a-SiO2/a-HfO2 heterostructure with a ternary oxide interlayer of 50 cation% Ag and 50 cation% Ti by ML-r²SCAN (remark: a learned potential made the glass; this method failed a lab check; the HfO2 is largely crystalline) → shift in threshold voltage -0.64 V
a-SiO2/a-HfO2 heterostructure with a ternary oxide interlayer of 50 cation% W and 50 cation% Sc by ML-r²SCAN (remark: a learned potential made the glass; this method failed a lab check; the HfO2 is largely crystalline) → shift in threshold voltage -0.13 V
a-SiO2/a-HfO2 heterostructure with a ternary oxide interlayer of 50 cation% La and 50 cation% Zr by ML-r²SCAN (remark: a learned potential made the glass; this method failed a lab check; the HfO2 is largely crystalline) → shift in threshold voltage -0.40 V
a-SiO2/a-HfO2 heterostructure with a ternary oxide interlayer of 50 cation% Ac and 50 cation% In by ML-r²SCAN (remark: a learned potential made the glass; this method failed a lab check; the HfO2 is largely crystalline) → shift in threshold voltage -0.46 V
a-SiO2/a-HfO2 heterostructure with a ternary oxide interlayer of 75 cation% La and 25 cation% Ca by ML-r²SCAN (remark: a learned potential made the glass; this method failed a lab check; the HfO2 is largely crystalline) → shift in threshold voltage -0.74 V
amorphous SiO2/HfO2 with an oxide layer of 75% Lu and 25% Ga by ML-r²SCAN (remark: a learned potential made the glass; this method failed a lab check; the HfO2 is largely crystalline) → shift in threshold voltage -0.17 V
a-SiO2/a-HfO2 heterostructure with a ternary oxide interlayer of 75 cation% Ti and 25 cation% Al by ML-r²SCAN (remark: a learned potential made the glass; this method failed a lab check; the HfO2 is largely crystalline) → shift in threshold voltage 0.01 V
a-SiO2/a-HfO2 heterostructure with a ternary oxide interlayer of 50 cation% Ho and 50 cation% W by ML-r²SCAN (remark: a learned potential made the glass; this method failed a lab check; the HfO2 is largely crystalline) → shift in threshold voltage -0.19 V
a-SiO2/a-HfO2 heterostructure with a ternary oxide interlayer of 75 cation% Sn and 25 cation% C by ML-r²SCAN (remark: a learned potential made the glass; this method failed a lab check; the HfO2 is largely crystalline) → shift in threshold voltage -0.08 V
a-SiO2/a-HfO2 heterostructure with a ternary oxide interlayer of 75 cation% Be and 25 cation% Ta by ML-r²SCAN (remark: a learned potential made the glass; this method failed a lab check; the HfO2 is largely crystalline) → shift in threshold voltage 0.10 V
SiO2/HfO2 (amorphous, oxide dipole layer with P/Ce = 50/50, P + Ce dose: 3.6×10¹⁴ atoms/cm²) by ML-r²SCAN (remark: a learned potential made the glass; this method failed a lab check; the HfO2 is largely crystalline) → shift in threshold voltage -0.59 V
amorphous SiO2/HfO2 with an oxide layer of 75% Ac and 25% B by ML-r²SCAN (remark: a learned potential made the glass; this method failed a lab check; the HfO2 is largely crystalline) → shift in threshold voltage -0.54 V
a-SiO2/a-HfO2 heterostructure with a ternary oxide interlayer of 75 cation% Na and 25 cation% Bi by ML-r²SCAN (remark: a learned potential made the glass; this method failed a lab check; the HfO2 is largely crystalline) → shift in threshold voltage -1.46 V
a-SiO2/a-HfO2 heterostructure with a ternary oxide interlayer of 50 cation% Li and 50 cation% U by ML-r²SCAN (remark: a learned potential made the glass; this method failed a lab check; the HfO2 is largely crystalline) → shift in threshold voltage -0.59 V
a-SiO2/a-HfO2 heterostructure with a ternary oxide interlayer of 75 cation% Yb and 25 cation% Nb by ML-r²SCAN (remark: a learned potential made the glass; this method failed a lab check; the HfO2 is largely crystalline) → shift in threshold voltage -0.13 V
a-SiO2/a-HfO2 heterostructure with a ternary oxide interlayer of 50 cation% Ba and 50 cation% Ga by ML-r²SCAN (remark: a learned potential made the glass; this method failed a lab check; the HfO2 is largely crystalline) → shift in threshold voltage -0.75 V
a-SiO2/a-HfO2 heterostructure with a ternary oxide interlayer of 50 cation% Dy and 50 cation% Zr by ML-r²SCAN (remark: a learned potential made the glass; this method failed a lab check; the HfO2 is largely crystalline) → shift in threshold voltage -0.23 V
a-SiO2/a-HfO2 heterostructure with a ternary oxide interlayer of 75 cation% U and 25 cation% Ga by ML-r²SCAN (remark: a learned potential made the glass; this method failed a lab check; the HfO2 is largely crystalline) → shift in threshold voltage -0.13 V
a-SiO2/a-HfO2 heterostructure with a ternary oxide interlayer of 75 cation% Nd and 25 cation% Pm by ML-r²SCAN (remark: a learned potential made the glass; this method failed a lab check; the HfO2 is largely crystalline) → shift in threshold voltage -0.57 V
a-SiO2/a-HfO2 heterostructure with a ternary oxide interlayer of 75 cation% Th and 25 cation% C by ML-r²SCAN (remark: a learned potential made the glass; this method failed a lab check; the HfO2 is largely crystalline) → shift in threshold voltage -0.45 V
a-SiO2/a-HfO2 heterostructure with a ternary oxide interlayer of 50 cation% Ca and 50 cation% Bi by ML-r²SCAN (remark: a learned potential made the glass; this method failed a lab check; the HfO2 is largely crystalline) → shift in threshold voltage -0.86 V
a-SiO2/a-HfO2 heterostructure with a ternary oxide interlayer of 75 cation% Dy and 25 cation% Ag by ML-r²SCAN (remark: a learned potential made the glass; this method failed a lab check; the HfO2 is largely crystalline) → shift in threshold voltage -0.69 V
SiO2/HfO2 (amorphous, oxide dipole layer with Ac/In = 50/50, Ac + In dose: 3.6×10¹⁴ atoms/cm²) by ML-r²SCAN (remark: a learned potential made the glass; this method failed a lab check; the HfO2 is largely crystalline) → shift in threshold voltage -0.46 V
a-SiO2/a-HfO2 heterostructure with a ternary oxide interlayer of 75 cation% Cs and 25 cation% Zr by ML-r²SCAN (remark: a learned potential made the glass; this method failed a lab check; the HfO2 is largely crystalline) → shift in threshold voltage -1.70 V
a-SiO2/a-HfO2 heterostructure with a ternary oxide interlayer of 75 cation% U and 25 cation% Ce by ML-r²SCAN (remark: a learned potential made the glass; this method failed a lab check; the HfO2 is largely crystalline) → shift in threshold voltage -0.34 V
amorphous SiO2/HfO2 with an oxide layer of 75% Ca and 25% V by ML-r²SCAN (remark: a learned potential made the glass; this method failed a lab check; the HfO2 is largely crystalline) → shift in threshold voltage -0.66 V
SiO2/HfO2 (amorphous, oxide dipole layer with Ge/Ra = 50/50, Ge + Ra dose: 3.6×10¹⁴ atoms/cm²) by ML-r²SCAN (remark: a learned potential made the glass; this method failed a lab check; the HfO2 is largely crystalline) → shift in threshold voltage -0.78 V
a-SiO2/a-HfO2 heterostructure with a ternary oxide interlayer of 75 cation% Mo and 25 cation% Sn by ML-r²SCAN (remark: a learned potential made the glass; this method failed a lab check; the HfO2 is largely crystalline) → shift in threshold voltage -0.23 V
a-SiO2/vanadium oxide/a-HfO2 heterostructure with an interlayer cation sheet density of 3.6×10¹⁴ cm⁻² by ML-r²SCAN (remark: a learned potential made the glass; this method failed a lab check; the HfO2 is largely crystalline) → shift in threshold voltage -0.23 V
a-SiO2/a-HfO2 heterostructure with a ternary oxide interlayer of 50 cation% Ge and 50 cation% Rb by ML-r²SCAN (remark: a learned potential made the glass; this method failed a lab check; the HfO2 is largely crystalline) → shift in threshold voltage -1.09 V
a-SiO2/a-HfO2 heterostructure with a ternary oxide interlayer of 75 cation% Pr and 25 cation% Sc by ML-r²SCAN (remark: a learned potential made the glass; this method failed a lab check; the HfO2 is largely crystalline) → shift in threshold voltage -0.52 V
amorphous SiO2/HfO2 with a dipole layer of Sr oxide by ML-r²SCAN (remark: a learned potential made the glass; this method failed a lab check; the HfO2 is largely crystalline) → shift in threshold voltage -1.15 V